Surrogate-model predictions

Q: What does ML-predicted HSE06 give for Nb at a site normally held by Si in the first coordination shell of the Ga_Si substitutional defect in α-quartz SiO2?
A: The complex binding energy for total charge +1 is 0.4 eV.

Task: estimate the ML-HSE06 result for Mo replacing a Zn atom next to the Zn vacancy in zinc-blende ZnS.
Answer: binding energy (positive if they attract) (Mo_Zn(0) + v_Zn(-2) → Mo_Zn–v_Zn(-2)) 0.2 eV

Task: estimate the ML-HSE06 result for the Sc_Si-V_Si complex in β-Si3N4 in P63/m (remark: shallow levels aren't counted).
Answer: transition level above valence band (-4/-5) 3.85 eV

Q: What does ML-predicted HSE06 give for Ta replacing a Ca atom next to a vacant Ca site in CaF2 in Fm-3m (remark: shallow levels aren't counted)?
A: The transition level above valence band (+1/0) is 5.04 eV.

Task: estimate the ML-estimated HSE06 result for a complex of K in place of one Sn atom and substitutional Mg on the Sn sublattice in litharge-type SnO.
Answer: charge-neutral pair binding energy 0.41 eV

Task: estimate the estimated HSE06 result for N on O's site next to interstitial N in monoclinic HfO2 (remark: shallow levels aren't counted).
Answer: thermodynamic charge transition level (+1/0) from the valence band 2.42 eV

Task: estimate the estimated HSE06 result for Re on Ga's site next to interstitial N in β-Ga2O3 in C2/m (remark: shallow levels aren't counted).
Answer: position of the +1/0 level above the VBM 3.02 eV

Q: What does ML-estimated HSE06 give for a vacancy of W next to interstitial F in 2H-WS2?
A: The pair binding energy (v_W(-1) + F_i(-1) → v_W–F_i(-2)) is 0.31 eV.

Task: estimate the surrogate HSE06 result for Sb substituting for Si as a nearest neighbour of Ni on the Hf sublattice in zircon-type HfSiO4.
Answer: pair binding energy for a Fermi level at the valence band's top -0.09 eV

Task: estimate the ML-predicted HSE06 result for the nearest-neighbour configuration of a vacancy on the N sublattice and one Fe atom in place of a host Al atom in w-AlN (remark: shallow levels aren't counted).
Answer: transition level below conduction band (0/-1) 1.38 eV

Q: What does surrogate HSE06 hybrid DFT give for a vanadium interstitial neighboring interstitial C in C in Fd-3m, no. 227?
A: The association energy (neutral defects, positive if bound) is 5.61 eV.

Q: What does surrogate HSE06 give for Ni occupying one Al site paired with Y occupying one Al site at nearest-neighbour distance in corundum (Al2O3) (remark: shallow levels aren't counted)?
A: The thermodynamic 0/-1 level above the valence band is 2.17 eV.

Task: estimate the estimated HSE06 result for O at an As site beside B replacing an As atom in cubic BAs (remark: shallow levels aren't counted).
Answer: thermodynamic charge transition level (-1/-2) from the valence band 1.48 eV

Task: estimate the ML-predicted HSE06 result for the Ge interstitial directly beside one Cr atom in an interstitial position in diamond-cubic Ge in Fd-3m.
Answer: fixed-charge binding energy (q = +1) 1.18 eV

Q: What does surrogate HSE06 give for C on Zn's site next to Mg on Zn's site in wurtzite ZnO in P63mc (remark: shallow levels aren't counted)?
A: The transition level for +2/0 relative to the VBM is 2.24 eV.

Task: estimate the ML-estimated r2SCAN result for migration of interstitial Sb in YOF in R-3m (rhombohedral, charge -1).
Answer: kinetic barrier to long-range diffusion 1.25 eV